Estimated by a model fitted to DFT

Task: estimate the surrogate HSE06 result for the complex formed by B at the Zn position and a vacant Zn site in zinc oxide.
Answer: binding energy of the complex for neutral defects (> 0 is attractive) 2.88 eV